Sr₃Ag₂Ge₄ in C2/m, No. 12 | ML-r²SCAN | shear modulus: 31.6 GPa